At the ML-r2SCAN with HSE06 band edges level, RuAl on 4H-SiC(0001) (remark: this method failed a lab check) shows an n-type Schottky barrier of 1.65 eV. At the ML-r2SCAN+rVV10 level, monolayer SnS on VS2 shows an unrelaxed work of adhesion of 0.40 J/m².